Estimates, from a fitted model

Columns: ML-estimated indentation hardness [gigapascals]; ML-estimated thermal conductivity [W/(m K)]; ML-estimated Debye θ [K]
SrY0.05Sm0.95CuS3: 2.81, 1.3, 286
TiV2: 4.03, 16, 293
SnIrLa: 4.92, 5.2, 234
Cu2Zn0.91Mg0.09SnS4: 3.12, 3.6, 308
Ce2Au1.78Al7.22: 5.1, 21, 323
Rh0.978Fe0.0195C0.0065Pt0.006Ni0.006As: 7.2, 6.3, 323
VAlMgO5: 8.3, 4.9, 644
Ag8GeO6: 2.07, 1.0, 196